At the ML-r²SCAN level, ordered Hf$_{1.5}$Ti$_{4.5}$Be$_{13}$Si$_2$Ni$_6$ (P1, triclinic) shows a shear modulus of 117 GPa. At the ML-RPBE level, LuTaGa$_8$IrW$_4$(001) (I4/mmm, tetragonal) shows an adsorption energy of H by RPBE of -0.35 eV.